Output of a DFT surrogate for possibly hypothetical materials (not simulated directly).

compound & symmetry & theory & shear modulus G [GPa] \\
\hline
AsO$_{2}$ & Pa$\bar{3}$, No. 205 & ML-r²SCAN & 51 \\
Ti$_{4}$AlCoGePd$_{2}$ & Pmmm, No. 47 & ML-r²SCAN & 56 \\
LiHfZrRh$_{2}$AuSn$_{2}$ & R3m, No. 160 & ML-r²SCAN+rVV10 & 46.5 \\
Ba$_{2}$Sb$_{2}$O$_{5}$ & Ima2, No. 46 & ML-r²SCAN & 26.0 \\
Mn$_{2}$Tc$_{4}$Ga$_{2}$C (manganese technetium gallium carbide) & I4/mmm, No. 139 & ML-r²SCAN & 93 \\
Rb2Co2PaO6 & P-1 & ML-r²SCAN+U+rVV10 & 23.5 \\
Sc6Si6Po4O29 & P63/m & ML-r²SCAN & 62 \\
Y$_{3}$ZrPAuSe$_{2}$ & Cm, No. 8 & ML-r²SCAN+rVV10 & 46.5 \\
MnFe$_{2}$(AsO$_{4}$)$_{3}$ & C2/c, No. 15 & ML-r²SCAN+U & 43.1 \\
intermetallic Cu$_{5}$In$_{3}$ & Cmmm, No. 65 & ML-r²SCAN & 32.7 \\
HgAsP & P1, No. 1 & ML-r²SCAN+rVV10 & 16.7 \\
CdBeTe2 & P41212 & ML-r²SCAN+rVV10 & 19.8 \\
Ba2O2Si & C2/c & ML-r²SCAN & 24.3 \\
Zn$_{4}$Si$_{8}$O$_{17}$(BO$_{3}$)$_{2}$ & P1, No. 1 & ML-r²SCAN & 28.6 \\
intermetallic La$_{3}$PtZn$_{3}$ & Imm2, No. 44 & ML-r²SCAN & 12.8 \\
Sr$_{2}$PtAgN (strontium platinum silver nitride) & P4/mmm, No. 123 & ML-LDA & 39.2 \\
Sr$_{5}$B$_{3}$N$_{6}$ & Im$\bar{3}$m, No. 229 & ML-r²SCAN & 33.3 \\
intermetallic MoRhPt$_{3}$ & Cm, No. 8 & ML-r²SCAN & 117 \\
MgHPO$_{3}$·6H$_{2}$O & R3, No. 146 & ML-r²SCAN+rVV10 & 11.4 \\
ThSbNSe2 & P4/nmm & ML-r²SCAN & 27.2 \\
Cs4Sc2MnCr9Ag2S24 & P3 & ML-r²SCAN & 17.1 \\
Al$_{2}$RuVO$_{6}$ (aluminum ruthenium vanadium oxide) & P6$_{3}$/mmc, No. 194 & ML-r²SCAN+U & 118 \\
Mn$_{2}$Nb$_{4}$AgO$_{18}$F$_{2}$ & Cc, No. 9 & ML-r²SCAN & 50 \\
intermetallic YScZn$_{2}$Ga$_{2}$ & P$\bar{3}$m1, No. 164 & ML-r²SCAN & 66 \\
intermetallic Mg$_{2}$Rh$_{3}$Sn$_{2}$ & R3m, No. 160 & ML-r²SCAN & 55 \\
KTlGe$_{4}$ (potassium thallium germanide) & Pnma, No. 62 & ML-r²SCAN & 12.5 \\
LaTiAlGe2 & I-4m2 & ML-r²SCAN & 52 \\
Zr$_{6}$CoSb (zirconium cobalt antimonide) & Pm$\bar{3}$, No. 200 & ML-r²SCAN & 43.5 \\
YMg3Ga2 & P4mm & ML-r²SCAN & 34.7 \\
intermetallic Ce$_{5}$Pd$_{2}$Au & I4/mcm, No. 140 & ML-r²SCAN & 13.7 \\
LaScMnIr & Pmmn & ML-r²SCAN & 25.6 \\
intermetallic Lu$_{3}$Mg$_{4}$CuRh$_{2}$ & P$\bar{3}$m1, No. 164 & ML-r²SCAN+rVV10 & 26.6 \\